Machine-learning estimates, not calculations

ML-predicted r2SCAN+rVV10 gives Na(110) on CeO2(111) (fluorite structure) (remark: this method failed a lab check: a work of adhesion's change between two substrates) a W_sep of 1.24 J m⁻².

ML-predicted r2SCAN+rVV10 predicts that Fm-3m Al(111) on Cmc21 Cs2Se3(110) (remark: this method failed a lab check: work of separation) has a W_sep of 0.69 J m⁻².

ML-predicted r2SCAN+rVV10 predicts that YNi2(100) (Fd-3m) grown on Mo5Si3(100) (I4/mcm) has a W_sep of 4.07 J m⁻².

ML-predicted r2SCAN+rVV10 gives Cmcm ZrSi2(010) on I4/mmm Ba3In2O6(001) (remark: this method failed a lab check: work of separation) a W_sep of 1.74 J m⁻².

ML-predicted r2SCAN+rVV10 gives ThN(111) (Fm-3m) grown on IrGe4(0001) (P3121) a W_sep of 3.5 J m⁻².

ML-predicted r2SCAN+rVV10 predicts that F-43m NiMnSb(110) on Fm-3m Rb2PtCl6(110) (remark: this method failed a lab check: work of separation) has a W_sep of 1.14 J m⁻².

ML-predicted r2SCAN+rVV10 gives I41/amd YSi2(001) on P42/mnm SnO2(100) (remark: this method failed a lab check: work of separation) a W_sep of 1.93 J m⁻².

ML-predicted r2SCAN+rVV10 gives YB6(110) (Pm-3m) grown on HfS3(001) (P21/m) (remark: this method failed a lab check: work of separation) a W_sep of 1.1 J m⁻².

ML-predicted r2SCAN+rVV10 gives CaTi2O4(021) (Cmcm) grown on MoB(001) (I41/amd) a W_sep of 3.36 J m⁻².

ML-predicted r2SCAN+rVV10 predicts that Ga2AsP(001) (P-4m2) [zincblende (100)] grown on SrHfO3(101) (Pnma) has a W_sep of 1.53 J m⁻².

ML-predicted r2SCAN+rVV10 gives Al(111)/Sc-terminated ScB2(0001) (remark: this method has passed no lab check, and failed one on pairs that react) a W_sep of 2.75 J m⁻².

ML-predicted r2SCAN+rVV10 predicts that RuAl(110)/MoB2(01−12) (remark: this method has passed no lab check, and failed one on pairs that react) has a W_sep of 3.94 J m⁻².

ML-predicted r2SCAN+rVV10 predicts that Ta2GaC(0001) (P63/mmc) grown on LaNi2(110) (Fd-3m) has a W_sep of 4.1 J m⁻².

ML-predicted r2SCAN+rVV10 gives Ti3AlC2(0001) (P63/mmc) grown on WC(10-11) (P-6m2) a W_sep of 4.87 J m⁻².

ML-predicted r2SCAN+rVV10 predicts that Cmcm TiSi2(001) on Fm-3m Co(100) has a W_sep of 4.24 J m⁻².

ML-predicted r2SCAN+rVV10 predicts that Pb(001)/MoB2(01−12) (remark: this method has passed no lab check, and failed one on pairs that react) has a W_sep of 1.9 J m⁻².